Rough figures, taken from calculations and perturbed at random.

When Zn in place of Ga or In at the interface of In0.25Ga0.75As on GaAs(001) (1.56×10¹⁴ per cm²) is treated with approximate HSE06, the segregation energy from bulk In0.25Ga0.75As is 0.04 eV.
Here the dopant segregation energy (interface minus Si bulk) for Bi substituting for Ge or Si at the Si0.5Ge0.5/Si(111) heterointerface (at a coverage of 1.95 × 10¹⁴ atoms cm⁻²) (remark: the alloy is an ordered stand-in) is given by approximate r2SCAN as -0.01 eV.
The dopant segregation energy (interface minus Si bulk) for Se substituting for Ge or Si at the Si0.5Ge0.5/Si(001) heterointerface (at a coverage of 0.84 × 10¹⁴ atoms cm⁻²) (remark: the alloy is an ordered stand-in), according to approximate r2SCAN, is 0.0 eV.
Approximate HSE06 puts the segregation energy from bulk InP for Ga_Al or Ga_In at the In0.5Al0.5As/InP(001) interface (at a coverage of 1.43 × 10¹⁴ atoms cm⁻²) at 0.0 eV.
For Sn_Al or Sn_Ga at the AlN/GaN(0001) interface (at a coverage of 2.85 × 10¹⁴ atoms cm⁻²), approximate HSE06 gives the segregation energy from bulk GaN as about 0.13 eV.
According to approximate r2SCAN, the segregation energy from bulk In0.5Al0.5As for Mg_Al or Mg_In at the In0.5Al0.5As/InP(001) interface (at a coverage of 0.72 × 10¹⁴ atoms cm⁻²) equals about 0.0 eV.
What does approximate r2SCAN give for the segregation energy from bulk GaAs of Mg_Ga or Mg_In at the In0.25Ga0.75As/GaAs(001) interface (at a coverage of 1.56 × 10¹⁴ atoms cm⁻²)? about -0.3 eV.
Modelling Sn in place of Ga or In at the interface of In0.5Ga0.5As on InP(001) (1.43×10¹⁴ per cm²) with approximate r2SCAN, one finds that the segregation energy from bulk InP is about -0.19 eV.
Estimated dopant segregation energy (interface minus Ge bulk) for Pb_Ge at the GaAs/Ge(001) heterointerface (at a coverage of 1.55 × 10¹⁴ atoms cm⁻²) (approximate r2SCAN): -0.2 eV.
For B in place of Al or Ga at the interface of Al0.5Ga0.5As on GaAs(001) (0.78×10¹⁴ per cm²), approximate r2SCAN gives the segregation energy from bulk GaAs as about 0.02 eV.
Modelling B substituting for Ge or Si at the Si0.75Ge0.25/Si(001) heterointerface (at a coverage of 1.69 × 10¹⁴ atoms cm⁻²) (remark: the alloy is an ordered stand-in) with approximate r2SCAN, one finds that the dopant segregation energy (interface minus Si bulk) is -0.09 eV.
Estimated dopant segregation energy (interface minus Si bulk) for the Ge/Si(001) heterojunction with Al on an interfacial Ge or Si site (at a coverage of 1.69 × 10¹⁴ atoms cm⁻²) (approximate HSE06): about -0.66 eV.
Evaluating the segregation energy from bulk Si0.75Ge0.25 for Cl_i at the Si/Si0.75Ge0.25(001) heterointerface (at a coverage of 1.66 × 10¹⁴ atoms cm⁻²) (remark: the alloy is an ordered stand-in) with approximate r2SCAN gives about -0.07 eV.
The approximate HSE06 value of the segregation energy from bulk In0.25Ga0.75As for Sn_Ga or Sn_In at the In0.25Ga0.75As/GaAs(001) interface (at a coverage of 1.56 × 10¹⁴ atoms cm⁻²) is about 0.10 eV.
[approximate HSE06] The dopant segregation energy (interface minus Ge bulk) for C in place of Ge or Si at the interface of Si0.5Ge0.5 on Ge(001) (1.55×10¹⁴ per cm²) (remark: the alloy is an ordered stand-in) is -0.2 eV.
Question: For Te substituting for Ge or Si at the Si0.5Ge0.5/Si(001) heterointerface (at a coverage of 1.69 × 10¹⁴ atoms cm⁻²) (remark: the alloy is an ordered stand-in), what is the segregation energy from bulk Si0.5Ge0.5 in approximate HSE06? Answer: about -0.04 eV.
The table lists the approximate r2SCAN dopant segregation energy (interface minus Si bulk) for Tl substituting for Ge or Si at the Si0.75Ge0.25/Si(001) heterointerface (at a coverage of 0.84 × 10¹⁴ atoms cm⁻²) (remark: the alloy is an ordered stand-in) as about -0.09 eV.
In the approximate r2SCAN description of Mg substituting for Al, Ga or In at the In0.5Al0.5P/In0.5Ga0.5P(001) interface (at a coverage of 0.78 × 10¹⁴ atoms cm⁻²), the segregation energy from bulk In0.5Ga0.5P is 0.07 eV.
